## YMg4Ag5 [P4/mmm, #123]
ML-DFT-r2SCAN results
plasma frequency: 6.44 eV

## Sc8La3Te4Se [R-3m, #166]
ML-r2SCAN+rVV10 results
plasma frequency: 1.97 eV

## Np2Rh2In [P4/mbm, #127]
ML-DFT-r2SCAN results
plasma frequency: 2.21 eV

## Ag5Al4 [P-1, #2]
ML-DFT-r2SCAN results
plasma frequency: 6.23 eV

## CaRh5In4 [C2/m]
ML-DFT-r2SCAN results
plasma frequency: 3.65 eV

## Ti2PtAu [Cmcm, #63]
ML-DFT-r2SCAN results
plasma energy in r2SCAN: 3.05 eV

## Ti3Al5Pd7Au6 [C2/m, #12]
ML-DFT-r2SCAN results
plasma frequency: 2.99 eV

## Ag2Au2Zn [C2/m, #12]
ML-DFT-r2SCAN results
plasma frequency: 7.98 eV

## Cu5Au3Te [P4/nmm, #129]
ML-DFT-r2SCAN results
plasma frequency: 5.33 eV

## Ca8Ni9B10Rh [I4/mmm, #139]
ML-DFT-r2SCAN results
plasma frequency: 2.65 eV

## LiTiNiAu [P4/mmm, #123]
ML-DFT-r2SCAN results
plasma frequency: 4.20 eV

## SnReAlC [P-3m1, #164]
ML-DFT-r2SCAN results
plasma frequency: 5.19 eV